Estimated by a model fitted to DFT

We ran estimated HSE06 on a Mg atom occupying a Ga site next to Mo at a Ga site in β-Ga2O3 (remark: shallow levels aren't counted) and found that its transition level below conduction band (0/-1) is 0.58 eV. When Mn_C bound to a nearest-neighbour C vacancy in the +2 charge state in SiC (space group P63mc) (4H) is calculated with estimated r2SCAN, the migration barrier is 4.99 eV. We ran ML-estimated HSE06 on a complex of a hydrogen atom at an interstitial site and an extra, interstitial manganese atom in HfO2 (space group Pca21) and found that its association energy for H_i(+1) + Mn_i(+3) → H_i–Mn_i(+4) is -0.32 eV. We ran ML-predicted HSE06 on an interstitial K atom and substitutional Ti on the Zr site on neighbouring sites in monoclinic ZrO2 and found that its charge-conserving binding energy for Ti_Zr(0) + K_i(+1) → Ti_Zr–K_i(+1) is 0.4 eV. When the Sn_Al substitutional defect and one Si atom in place of a host Al atom side by side in wurtzite AlN is calculated with ML-predicted HSE06, the binding energy of the neutral pair is 2.07 eV. We ran surrogate HSE06 on a complex of interstitial fluorine and an extra, interstitial nitrogen atom in hexagonal La2O3 (remark: shallow levels aren't counted) and found that its 0/-2 thermodynamic level (from VBM) is 2.78 eV. We ran ML-HSE06 on a complex of a Sb atom occupying a Hf site and a Hf vacancy in Hf0.5Zr0.5O2 in hafnia's polar orthorhombic form, with Hf and Zr in alternate (001) planes and found that its defect-pair binding energy for Sb_Hf(+1) + v_Hf(-1) → Sb_Hf–v_Hf(0) is 0.44 eV. We ran ML-estimated HSE06 on Zr on In's site next to interstitial Li in bixbyite In2O3 (space group Ia-3) and found that its pair binding energy (Zr_In(+1) + Li_i(+1) → Zr_In–Li_i(+2)) is -0.35 eV.